Machine-learning estimates, not calculations

ML-predicted r2SCAN+rVV10 gives P63/mcm Zr5Ge3(10-10) on I-42d CdSiAs2(110) (remark: this method failed a lab check: work of separation) a work of separation per unit area of 2.43 J/m2.